Values estimated by a neural network.

Calculations on Ba₁₀Zn₃Ir₂Pt₁₀ [Fdd2] with ML-DFT (r2SCAN) yield an interband ε2 (1.5 eV) of 17.5. With ML-DFT (r2SCAN), we obtain for Fe₂La₆CoRu [Fm-3m] an interband ε2 (1.5 eV) of 27.3. With ML-r2SCAN+rVV10, we obtain for LiSbPd₂ [I4/mcm] an interband ε2 (1.5 eV) of 9.3. Calculations on MgAu2Ga2 [I4/mmm] with ML-DFT (r2SCAN) yield an interband ε2 (1.5 eV) of 23.7. Calculations on Pd3IrCu [Cmcm] with ML-DFT (r2SCAN) yield an interband ε2 (1.5 eV) of 38.3. Calculations on Ca₂Ga₃Pd₄Rh₂ [P-62m] with ML-DFT (r2SCAN) yield an interband ε2 (1.5 eV) of 22.9. With ML-DFT (r2SCAN), we obtain for CaPd₈ [I4/mmm] an interband ε2 (1.5 eV) of 24.2. Calculations on Sr2Au6InGe [C2/m] with ML-DFT (r2SCAN) yield an interband ε2 (1.5 eV) of 22.3. Calculations on NiV₄Zn₂Ge [R-3m] with ML-DFT (r2SCAN) yield an interband ε2 (1.5 eV) of 29.1. Calculations on Ca₁₅Zn₂Ag₁₈Sn₂Ru₃ [P1] with ML-DFT (r2SCAN) yield an interband ε2 (1.5 eV) of 22.2. With ML-DFT (r2SCAN), we obtain for LaPd₂Sn [Fm-3m] an interband ε2 (1.5 eV) of 18.5. Calculations on Sc₃Ir₄Ga₄ [I-43m] with ML-DFT (r2SCAN) yield an interband ε2 (1.5 eV) of 18.3. With ML-DFT (r2SCAN), we obtain for SrLa2Ru [R-3m] an interband ε2 (1.5 eV) of 19.8. With ML-DFT (r2SCAN), we obtain for Ni7NbGe2 [I4/mmm] an interband ε2 (1.5 eV) of 42.4. With ML-DFT (r2SCAN), we obtain for Rh₃PtS₂ [Pmc2₁] an interband ε2 (1.5 eV) of 32.3. With ML-DFT (r2SCAN), we obtain for Cu₂ZnSn [Pmmn] an interband ε2 (1.5 eV) of 36.5. With ML-DFT (r2SCAN), we obtain for CaNb₄Ga₂In [I4mm] an interband ε2 (1.5 eV) of 23.8. With ML-r2SCAN+rVV10, we obtain for CaIrBi [F-43m] an interband ε2 (1.5 eV) of 12.7. Calculations on AuRhIr₆ [Fm-3m] with ML-DFT (r2SCAN) yield an interband ε2 (1.5 eV) of 42.3. Calculations on Cr3Ir [Fm-3m] with ML-DFT (r2SCAN) yield an interband ε2 (1.5 eV) of 30.3. Calculations on Ca2Mn4AlCr4Si3Mo5 [P4mm] with ML-DFT (r2SCAN) yield an interband ε2 (1.5 eV) of 27.0. Calculations on Al9Cu3B2 [Cmcm] with ML-DFT (r2SCAN) yield an interband ε2 (1.5 eV) of 41.5. Calculations on Au₂IrMn [Pmm2] with ML-DFT (r2SCAN) yield an interband ε2 (1.5 eV) of 31.6. With ML-DFT (r2SCAN), we obtain for W₆Hf₂Cr [Fmmm] an interband ε2 (1.5 eV) of 31.2.